Surrogate-model predictions

baddeleyite-type hafnium oxide, beryllium–magnesium complex (Be_Hf–Mg_Hf) / ML-HSE (remark: shallow levels aren't counted) / (0/-1) charge transition level above the VBM 1.44 eV